Calculated results with some random noise added

Calculations on the nearest-neighbour pair of one Mg atom in place of a host Al atom and substitutional Mg on the Al site in θ-Al2O3 [C2/m] with approximate HSE06 yield a E(+1/0) − E_VBM of 0.27 eV.

Calculations on a nearest-neighbor pair of substitutional Sr on the Hf sublattice and a Sc atom occupying a Hf site in polar orthorhombic HfO2 with approximate HSE06 (remark: the host may rearrange around Sc_Hf–Sr_Hf(+1)) yield a ε(+1/0) above the valence band maximum of 0.79 eV.

With approximate HSE06, we obtain for the Cl_O-N_O pair in monoclinic ZrO2 (remark: Cl_O–N_O(+6) may not be converged; Cl_O–N_O(+5) may not be converged) a transition level above valence band (+6/+5) of 0.48 eV.